At the ML-r²SCAN+rVV10 with HSE06 band edges level, Fm-3m Pt(110) on Cccm SrGa2Te4(110), fit 2 (remark: this method failed a lab check) shows an electron Schottky barrier of 0.26 eV.

At the ML-r²SCAN+rVV10 with HSE06 band edges level, P-6m2 WC(10-10) on I-43m Li3NbO4(100) (remark: this method failed a lab check) shows an electron Schottky barrier of 2.68 eV.

According to ML-r²SCAN+rVV10 with HSE06 band edges, the LaB<sub>6</sub>(111)/Te(10-10) interface, coincidence cell 2 (remark: this method failed a lab check) has an electron Schottky barrier of 0.25 eV.

According to ML-r²SCAN+rVV10 with HSE06 band edges, C2 Ni5Ge3(100) on Imma Ni2SnO4(001) [spinel (100)] (remark: this method failed a lab check) has an electron Schottky barrier of 0.79 eV.

At the ML-r²SCAN+rVV10 with HSE06 band edges level, P63/mmc Tb(10-11) on P-3m1 Ge2Sb2Te5(0001) (remark: this method failed a lab check; 4f levels left out) shows an electron Schottky barrier of 0.07 eV.

According to ML-r²SCAN+rVV10 with HSE06 band edges, the NbIr(101)/Ca<sub>4</sub>Bi<sub>2</sub>O(001) interface (remark: this method failed a lab check) has an electron Schottky barrier of 0.43 eV.

According to ML-r²SCAN+rVV10 with HSE06 band edges, the Yb(100)/Y<sub>3</sub>Al<sub>5</sub>O<sub>12</sub>(100) interface, coincidence cell 3 (remark: this method failed a lab check) has an electron Schottky barrier of 0.91 eV.

According to ML-r²SCAN+rVV10 with HSE06 band edges, I41/amd Sn(110) on P-4m2 Ga2AsP(001) [zincblende (100)] (remark: this method failed a lab check) has an electron Schottky barrier of 1.22 eV.